# Values estimated by a neural network for possibly hypothetical materials

ML-r2SCAN+rVV10 with HSE06 band edges predicts that a TaIr3(111) [Pm-3m]/LaCuOSe(101) [P4/nmm] Schottky contact (remark: this method failed a lab check) has an electron barrier height of 1.66 eV.
ML-optB86b-vdW predicts that AgCr2As2S4 (P3m1) has a heat of formation of -0.35 eV per atom.
ML-r2SCAN+rVV10 with HSE06 band edges predicts that K(110) on Nb2O5(110) (B-type pentoxide structure) has an electron barrier height of 0.28 eV.
ML-r2SCAN meta-GGA predicts that Rb3BaZn2F9 (P-3m1) has a CBM effective mass of 0.50 m_0.
ML-r2SCAN with hybrid band edges gives the GaP–Nd0.7Dy0.3O1.5 interface (remark: a learned potential made the glass; this method failed a lab check; 4f levels left out) a conduction band offset (insulator relative to the semiconductor) of 1.10 eV.
ML-r2SCAN meta-GGA predicts that Ta3Sn on top of ZnS(001) has an interfacial energy of 0.69 J m-2.
ML-r2SCAN+rVV10 with HSE06 band edges predicts that a Ni3Se2(10-11) [R32]/ZrO2(100) [Pca21] Schottky contact (remark: this method failed a lab check) has an electron barrier height of 1.61 eV.
ML-r2SCAN+rVV10 with HSE06 band edges gives P-3m1 MgBe2N2(10-11) on Fm-3m PbSe(100), fit 2 a valence band offset (film relative to the substrate) of -0.49 eV.
ML-r2SCAN meta-GGA predicts that Ca2IrNi (Amm2) has a shear modulus of 27.3 GPa.
ML-r2SCAN+rVV10 gives the (110) surface of LiMgBeAlTe4 (I-4) a specific surface energy of 0.53 J m-2.
ML-HSE06+D3 gives Cs3Sb2AsSe6 (C2) an ion-clamped dielectric constant of 5.42.
ML-r2SCAN meta-GGA predicts that a neutral V_Pt center in HoMg3Ga19Pt5 (P2/m) (Pt-rich) has a defect formation enthalpy ΔH_f of 2.60 eV.
ML-r2SCAN meta-GGA predicts that a neutral V_O center in SrLa2O(BO3)2 (R-3c) (O-rich) has a defect formation enthalpy ΔH_f of 6.28 eV.
ML-r2SCAN with HSE06 band edges predicts that a V_O center in LuScO2Se (P21/m) (remark: further charges may be stable) has a (+1/0) CTL above the VBM of 2.21 eV.
ML-r2SCAN with hybrid band edges gives the 4H-SiC–Dy0.6Ti0.4O1.46N0.16 interface (remark: a learned potential made the glass; this method failed a lab check; 4f levels left out) a conduction band offset (insulator relative to the semiconductor) of -0.22 eV.
an ML model of a dielectric-dependent hybrid + spin-orbit coupling gives the junction between KTaxSb1−xO3 (x = 0.5) and CaSnO3 on SrTiO3(001) (remark: this method failed a lab check) a valence band offset (first layer relative to the second layer) of 0.08 eV.
ML-HSE06 hybrid DFT gives LaAl3Ge3 (R-3) a predicted E_gap of 0.06 eV.
an ML model of a learned potential gives germanium magnesium yttrium oxide glass (Ge0.61Mg0.28Y0.11O1.665) a density ρ of 3.75 g/cm3.
ML-r2SCAN+rVV10 predicts that LiScPo2 (P-3m1) has a CBM effective mass of 0.61 m_0.
ML-r2SCAN meta-GGA predicts that Cr6B (P42/nmc) has a bulk modulus B_0 of 143 GPa.
ML-r2SCAN meta-GGA predicts that amorphous B84Ti9Ge7 oxide (remark: a learned potential made the glass) has a low-frequency dielectric constant of 4.33.
ML-r2SCAN meta-GGA predicts that FePt on a SiO2 substrate (remark: a learned potential made the glass) has an unrelaxed interfacial separation energy per unit area of 0.75 J m-2.
ML-r2SCAN meta-GGA predicts that amorphous Al78Ta22 oxide (remark: a learned potential made the glass) has a low-frequency dielectric constant of 10.7.
ML-r2SCAN+rVV10 predicts that the ZnAs(010) [Pbca]/Zr3GeO8(001) [I-42m] interface (remark: this method failed a lab check) has a W_sep of 0.68 J m-2.